Properties predicted by machine learning for materials that may not exist (not first-principles results).

ML-r2SCAN run on melt-quenched amorphous Si₀.₄₃Te₀.₅₇ (remark: a learned potential made the glass) finished: static dielectric constant = 11.0